| crystal | symmetry | method | rate of change of the band gap with pressure [meV/GPa] |
|---|---|---|---|
| Li8Mn3Si4O15 | P21, #4 | ML-r²SCAN+U | 12 |
| Na3CaAsP2O10 | P3, #143 | ML-r2SCAN | 57 |
| molybdenum trisulfide (MoS3) | Pc, #7 | ML-r²SCAN+rVV10 | -90 |
| SrSn3O4 | P4/mmm, #123 | ML-r²SCAN+rVV10 | -136 |
| Ga(TeO4)Br | C2/c, #15 | ML-r2SCAN | 50 |
| CaAg2Te2 | P-3m1, #164 | ML-r2SCAN | 50 |
| LiMoSbO6 | Pna21, #33 | ML-r2SCAN | 19 |
| Mg2CdSe3 | I-4m2, #119 | ML-r²SCAN+rVV10 | 70 |
| (NH4)2PbCl6 | P21/c, #14 | ML-r²SCAN+rVV10 | -77 |
| Ba3Zr2MoO9 | C2/m, #12 | ML-r²SCAN+U | -9 |
| AgSbP2O6(P2O7) | Cccm | ML-r2SCAN | -57 |
| Sr5CaAsP2N | P63/mmc | ML-r²SCAN+rVV10 | -16 |